At the ML-r2SCAN with hybrid band edges level, an a-Nb$_{0.9}$Y$_{0.1}$O$_{1.75}$N$_{0.44}$ gate dielectric on WSe$_2$ monolayer (remark: a learned potential made the glass; this method failed a lab check) shows an electron tunneling barrier of -0.51 eV. According to ML-r2SCAN with hybrid band edges, an a-Al$_{0.5}$Zr$_{0.5}$O$_{0.39}$N$_{0.91}$ gate dielectric on SiGe (remark: a learned potential made the glass; this method failed a lab check) has an electron tunneling barrier of 0.89 eV. At the ML-r2SCAN with hybrid band edges level, an a-Ti$_{0.5}$Dy$_{0.5}$O$_{1.07}$N$_{0.46}$ gate dielectric on Ge (remark: a learned potential made the glass; this method failed a lab check; 4f levels left out) shows an electron tunneling barrier of 1.49 eV. According to ML-r2SCAN with hybrid band edges, an a-Be$_2$Y$_2$O$_5$ gate dielectric on WS$_2$ monolayer (remark: a learned potential made the glass; this method failed a lab check) has an electron tunneling barrier of 3.30 eV. At the ML-r2SCAN with hybrid band edges level, an a-Ge$_{0.9}$La$_{0.1}$O$_{1.95}$ gate dielectric on Ga$_2$AsSb (remark: a learned potential made the glass; this method failed a lab check) shows an electron tunneling barrier of 1.25 eV. At the ML-r2SCAN with hybrid band edges level, an a-Nb$_{0.8}$Si$_{0.2}$O$_{0.36}$N$_{0.83}$ gate dielectric on 4H-SiC (remark: a learned potential made the glass; this method failed a lab check) shows an electron tunneling barrier of -0.57 eV. At the ML-r2SCAN with hybrid band edges level, amorphous Ho2Si2Se7 on GaN (remark: a learned potential made the glass; this method failed a lab check; 4f levels left out) shows an electron tunneling barrier of 1.51 eV. At the ML-r2SCAN with hybrid band edges level, amorphous Zr0.8Y0.2O1.9 on monolayer WS2 (remark: a learned potential made the glass; this method failed a lab check) shows an electron tunneling barrier of 1.82 eV.